Please note that all values here are machine-learned estimates of the indicated method's results, not actual calculations or measurements. Some random noise has been added.

For SiGe, ordered as zinc blende (the real alloy is random) containing S at an interstitial site and a single Pt interstitial as nearest neighbours, the pair stabilization energy (energy saved by combining two neutral defects into a neutral complex) expected from ML-predicted HSE06 is about 1.1 eV.
Turning to the Nb interstitial sitting between the Cr3Ga film and the Si(001) surface (remark: an idealized interface), the ML-predicted r2SCAN dopant segregation energy (best interface site relative to the semiconductor interior, negative if the interface is preferred) amounts to -3.0 eV.
Within ML-predicted HSE06, the binding energy (energy released when two neutral defects form a neutral pair) for the 1NN complex of substitutional P on the Sb site with the Zr_Ga substitutional defect in zinc-blende GaSb comes to 0.7 eV.
The ML-predicted r2SCAN prediction for the interface segregation energy (referenced to the dopant inside the semiconductor, negative if the best interface site attracts it) of one Hf atom in an interstitial position at the plane of contact between ZrH (relaxed from COD 1540981) and Si(110) (remark: an idealized interface) is about -2.45 eV.
According to ML-predicted r2SCAN+rVV10, the relaxed work of separation (impurity left on the energetically preferred surface) for a film of Pb(111) on V-ended 211 MAX-type V2AlC(0001) with S at an areal density of 3.2 nm^-2 at the interface (remark: this method has passed no lab check, and failed one on pairs that react) equals 1.6 J/m².
Entry for an overlayer of Nb(110) on Ta-ended Ta2B(001) (CuAl2 structure) with a sheet density of 7.5e14 Cl atoms per cm² at the buried interface (remark: not checked against measurements): ML-predicted r2SCAN relaxed work of separation = about 0.17 J/m2.
ML-predicted r2SCAN work of separation (relaxed separated slabs minus the joined interface, per unit area, with the impurity on its preferred side) for Si2N2O(010) (sinoite structure) coated with Cu(001), with 0.71 ML of B at the boundary (remark: not checked against measurements): about 2.1 J/m².
For the complex formed when the Cl_i defect joins a cluster of four Sb substituted next to a vacancy in Si, ML-predicted HSE06 gives the attachment energy (one extra neutral interstitial joining a neutral cluster, positive if bound) as 0.4 eV.
The ML-predicted HSE06 data give the pairing energy (isolated neutral defects minus neutral pair, positive if bound) for the first-neighbour pair formed by Co at an interstitial site and Co at an interstitial site in GaSb (F-43m) as 1.3 eV.
Turning to one Mn atom in an interstitial position adjacent to the Li_i defect in Sc2O3 (Ia-3), the ML-predicted HSE06 pair binding energy (energy of the isolated neutral defects minus that of the neutral pair) amounts to 0.57 eV.
The ML-predicted r2SCAN data give the relaxed work of separation for W(110) bonded to TaN(110) (rock salt structure) with Mn at 0.92 monolayer coverage in between (remark: not checked against measurements) as 5.11 J/m².
In the ML-predicted HSE06 description of a vacant site bordered by one Mg and two As in substitutional positions in Ge (Fd-3m), the vacancy-dopant cluster binding energy (amount by which the neutral cluster lies below all its isolated neutral parts) is 5.2 eV.
Entry for a pair of adjacent defects in CaF2 comprising one Cl atom in an interstitial position and substitutional Se on the F site: ML-predicted HSE06 association energy (energy released on pairing, with all species neutral) = 2.0 eV.
Evaluating the relaxed separation work (lower of the values for leaving the impurity on the film or on the substrate) for the Pd(111)/CrB-type VB(111) interface with a sheet density of 1.3e15 F atoms per cm² (remark: not checked against measurements) with ML-predicted r2SCAN gives 0.37 J/m2.
Result for substitutional P in the interfacial region of Mo3Si/SiGe(110) (remark: an idealized interface), ML-predicted r2SCAN level, segregation energy (dopant energy at the best interface site minus that inside the semiconductor): -1.15 eV.
With ML-predicted HSE06, the defect-pair binding energy for hexagonal La2O3 with substitutional Bi on the O site sitting right next to Be at a site normally held by La (remark: all defects neutral) is 2.2 eV.
With the ML-predicted r2SCAN functional, the impurity-modified work of separation for Ir(111)/delafossite-type PtCoO2(01-12) with F at 2.9 atoms per nm² between film and substrate (remark: not checked against measurements) works out to 1.70 J/m².
